Machine-learning estimates, not calculations

formula & case & theory & remark & transition level above valence band (-2/-3) [eV] \\
\hline
cubic GaAs & copper atom occupying a gallium site next to a Sr_Ga substitution & ML-HSE06 & shallow levels aren't counted & 0.93 \\